1. GaPt6Zn in I4/mcm, #140: ML-r2SCAN meta-GGA resistivity at 300 K 24.9 μΩ cm
2. amorphous Hf68Ta14Ge9Si9 oxide: ML-r2SCAN+rVV10 (remark: a learned potential made the glass) formation energy -3.37 eV/atom
3. Mg2N4NpPu in P2/m, #10: ML-HSE06 hybrid DFT predicted band gap 1.14 eV
4. ordered CaZrI0.75Br5.25 in C2/m, #12: ML-r2SCAN+rVV10 hole mass 3.6 m_e
5. hexagonal MoS2(0001) grown on tetragonal BaTiO3(110): ML-r2SCAN+rVV10 (remark: this method failed a lab check) work of separation 0.34 J/m²
6. Al5As3Se3 in Pmm2: ML-r2SCAN+rVV10 electron effective mass 0.36 m_e
7. Au2BaGeS4 in C2221, #20: ML-r2SCAN meta-GGA predicted band gap 1.19 eV
8. La2ZnS4 in Cmce, (111) surface: ML-r2SCAN+rVV10 surface energy 0.74 J/m2
9. C6H3ClN2O4 in P212121: ML-r2SCAN meta-GGA static dielectric constant 4.57
10. bilayer of Na2MgTe2O6(H2O)2: ML-r2SCAN+rVV10 (remark: this method failed a lab check) work of separation 0.396 J/m²
11. Rh in Fm-3m, dilute Si solute: ML-r2SCAN meta-GGA heat of solution from its element -1.57 eV
12. amorphous As29Ge21S50: an ML model of a learned potential density 3.18 g/cm³
13. SnBiSb2 in R-3m: ML-r2SCAN+rVV10 bulk modulus 58 GPa
14. Mo3NZn3 in Fd-3m, #227, (3 3 1)-oriented surface: ML-r2SCAN meta-GGA surface energy 2.26 J/m2
15. interface between Ag(111) and rutile-type GeO2(110): ML-r2SCAN+rVV10 (remark: this method failed a lab check) work of separation 1.02 J/m²
16. AgMg2Pd9 in P4/mmm, #123, (1 0 1)-oriented surface: ML-r2SCAN meta-GGA work function 4.59 eV
17. fcc Au(111) grown on enargite-type Cu3PSe4(010): ML-r2SCAN+rVV10 (remark: this method failed a lab check) work of separation 0.92 J/m²
18. CsIr4LaSi4 in P4/mmm, #123: ML-r2SCAN meta-GGA bulk modulus 73 GPa
19. amorphous Sb23Ge10P23Se44: ML-r2SCAN+rVV10 (remark: a learned potential made the glass) density 4.58 g/cm³
20. Cu2HgGeTe2O2 in Fmm2, neutral Cu vacancy, Cu-rich: ML-r2SCAN meta-GGA formation energy 0.00 eV
21. La7Pd3 in P63mc: ML-r2SCAN meta-GGA predicted band gap 0.00 eV
22. Im-3m Fe(100) on P4/mmm TaRu(101), fit 4: ML-r2SCAN+rVV10 (remark: this method failed a lab check) work of separation 4.37 J/m²
23. I4/mcm Mo5Si3(110) on R-3m Sb(01-15): ML-r2SCAN+rVV10 (remark: this method failed a lab check) work of separation 2.16 J/m²
24. WC10N2H8F2Bi2 in P-1, #2: ML-r2SCAN+rVV10 electron effective mass 2.12 m_e
25. La4NiCu2Si3HCl in P3m1: ML-DFT (PBEsol) bulk modulus 77 GPa
26. GaP(100)–TaNi2Ga interface: ML-r2SCAN meta-GGA interface energy 0.88 J/m²
27. Rh(111) on MgF2(101) (rutile structure): ML-r2SCAN+rVV10 (remark: this method failed a lab check) work of separation 0.62 J/m²
28. amorphous 60Al2O3–40Nb2O5 (mol%): ML-r2SCAN with HSE06's shift (remark: a learned potential made the glass; this method failed a lab check) predicted Tauc gap 4.38 eV
29. O16SeTe7 in P63/mmc, #194: ML-r2SCAN+U mean linear thermal expansion at 300 K 12.1 ppm/K
30. P213 CoSi(110) on P63mc ZnO(11-20): ML-r2SCAN+rVV10 (remark: this method failed a lab check) work of separation 1.70 J/m²
31. P21/m Nb2Se3(10-1) on 4H SiC(11-20): ML-r2SCAN+rVV10 with HSE06 band edges (remark: this method failed a lab check) electron barrier 1.79 eV
32. junction between In0.5625Al0.0625Ga0.375As and Al0.125Ga0.875As0.625Sb0.375 on a (001) InP substrate: ML-HSE06+SOC (remark: this method failed a lab check) hole barrier from the first layer into the second -0.32 eV